TiVN2 in P4/mmm, no. 123, (221) surface
functional: ML-r²SCAN
work function: 3.16 eV

SrBiO2Br in Cmcm
functional: ML-r²SCAN+rVV10
B0: 49.1 GPa

face-centered cubic palladium, hafnium dissolved at low concentration
functional: ML-r²SCAN
enthalpy of solution from the pure element: -3.78 eV

HgTc2O8 in Cmme, no. 67
functional: ML-HSE06
predicted E_gap: 3.77 eV

Ir3Rh on an a-HfO2 substrate
functional: ML-r²SCAN
remark: a learned potential made the glass
unrelaxed W_sep: 1.81 J m-2

pyrite CuS2 (100)/cubic GaAs (100) stack, lattice match 2
functional: ML-r²SCAN+rVV10 with HSE06 band edges
remark: this method failed a lab check
ΦBn: 1.14 eV

amorphous As29Al30Ti21Mg20 oxide
functional: ML-r²SCAN+rVV10
remark: a learned potential made the glass
density: 3.72 g/cm3

Ba8Ac4Cu12O27 in C2/m, no. 12
functional: ML-r²SCAN
predicted E_gap: 0.00 eV

a-Pr0.9Ti0.1O0.94N0.4/MoTe2 monolayer
functional: ML-r²SCAN with hybrid band edges
remark: a learned potential made the glass; this method failed a lab check; 4f levels left out
conduction band offset (barrier for electrons): 2.11 eV

Fe3TaSi2 in P4/mmm, no. 123, (100) surface
functional: ML-r²SCAN
surface energy σ: 2.66 J m-2

amorphous Zr72Al13Sn9Hf6 oxide
functional: ML-r²SCAN+rVV10
remark: a learned potential made the glass
density: 5.64 g/cm3

AlTaHfOx glass (Al:Ta:Hf = 41:32:27)
functional: ML-r²SCAN with HSE06's shift
remark: a learned potential made the glass; this method failed a lab check
predicted optical gap E_opt from Tauc extrapolation: 4.96 eV

Ta2WCo3Ga2Bi in P-1, no. 2
functional: ML-HSE06
predicted E_gap: 0.85 eV

CaSnO3/KTa0.75Nb0.25O3 on BaTiO3(001)
functional: an ML model of a dielectric-dependent hybrid with spin–orbit coupling
remark: this method failed a lab check
Ev(CaSnO3) - Ev(KTa0.75Nb0.25O3): -0.63 eV

Re (0001)/tetragonal zirconia-type HfO2 (101)
functional: ML-r²SCAN+rVV10 with HSE06 band edges
ΦBn: 2.38 eV

HfNi2Ga on SiGe(110)
functional: ML-r²SCAN with HSE06 band edges
remark: this method failed a lab check
ΦBn: 0.60 eV

Ga2ZnO6 in R3m, no. 160, at 300 K
functional: ML-r²SCAN+U
κ_lat without phonon-isotope scattering: 6.0 W m-1 K-1

Ti3Mn2Ir in P-3m1, no. 164, (11-20) surface
functional: ML-r²SCAN
work function: 4.43 eV

GeSi6C7 in R3, no. 146, Ge–Si antisite pair, charge: 0
functional: ML-r²SCAN
formation energy of a pair of neighbouring anti-site defects: -0.09 eV

K2GeTeSe5 in P-6m2, no. 187
functional: ML-r²SCAN+rVV10
mh*: 1.02 m0

SiAs4Se8 in F-43m, no. 216, N(Se) defect, in the growth that favours it most
functional: ML-r²SCAN+rVV10 with HSE06 band edges
remark: further charges may be stable
E_form (EF at midgap): 2.13 eV

potassium selenide (K2Se) in Fm-3m, no. 225, Va(K) defect, in the growth that favours it most
functional: ML-r²SCAN+rVV10 with HSE06 band edges
remark: further charges may be stable
E_form (EF at midgap): 0.82 eV

La21Y12N32 in R-3c
functional: ML-r²SCAN
plasma energy: 1.42 eV